formula  symmetry  functional  formation enthalpy [eV atom⁻¹]
ZrGaAl2  I4/mmm  ML-DFT (r2SCAN)  -0.5
Ti4AuGaN2  P-6m2  ML-DFT (r2SCAN)  -1.3
C10H8Cl2N2Fe  C2/c  ML-r²SCAN+rVV10  -0.1
C16H12CoN8  P-1  ML-r²SCAN+rVV10  0.1
Sr2Au6ZnMn  C2/m  ML-DFT (r2SCAN)  -0.5
NaGaSb4  Pnma  ML-r²SCAN+rVV10  -0.2
Cu8Os15WO40  P1  ML-DFT (r2SCAN)  -1.0
NaRe2Th2F6  C2/m  ML-DFT (r2SCAN)  -3.0